Formula	Functional	Unrelaxed work of adhesion [J m-2]
ML PdS2 supported on Zn(0001)	ML-r²SCAN+rVV10	0.5
ML InSe supported on ZrSiSe	ML-r²SCAN+rVV10	0.3